In place of calculations or measurements, all entries below give a machine-learned model's estimate of what the named method would yield. Some random noise has been added.

Property: dopant segregation energy; system: gallium occupying one Si site placed at the ZrMo2-on-Si(100) interface (remark: an idealized interface); ML-estimated DFT-r2SCAN value: -1.45 eV.
The ML-estimated DFT-r2SCAN result for the dopant segregation energy (best interface site relative to the semiconductor interior, negative if the interface is preferred) of the Er/Si(100) heterointerface hosting one sulfur atom in place of a host Si atom (remark: an idealized interface) is -3.44 eV.
For reference, the ML-estimated DFT-r2SCAN interface segregation energy (lowest-energy interface site minus semiconductor bulk site) for an extra lithium atom between lattice sites at the interface that Si(110) forms with HfN (remark: an idealized interface) is -0.6 eV.
[ML-estimated DFT-r2SCAN] The interfacial segregation energy (energy at the preferred interface site, taking the semiconductor interior as zero) for the In_Ge substitutional defect at the interface of CuZn on Ge(100) (remark: an idealized interface) is -1.2 eV.
Turning to a single silver interstitial at an interface site in the Nb/Si(100) stack (remark: an idealized interface), the ML-estimated DFT-r2SCAN best-site segregation energy amounts to -2.2 eV.
For the a-AlO1.29N0.14/Si(100) heterointerface hosting magnesium on the Si sublattice (remark: an idealized interface; a learned potential made the glass), the ML-estimated DFT-r2SCAN best-site segregation energy is -2.14 eV.
With ML-estimated DFT-r2SCAN, the interface segregation energy for one sulfur atom in place of a host Si atom at the junction of Re and Si(111) (remark: an idealized interface) is -1.54 eV.
The segregation energy (negative when the best interface site is more stable than a site inside the semiconductor) for the cobalt interstitial sitting between the Hf4CuSi4 film and the SiGe(110) surface (remark: an idealized interface), according to ML-estimated DFT-r2SCAN, is about -2.7 eV.
For a system consisting of palladium at an interstitial site at the WGe2/Si(100) interface (remark: an idealized interface), the ML-estimated DFT-r2SCAN segregation energy (best interface site versus semiconductor bulk, negative values favour pile-up) is -1.64 eV.
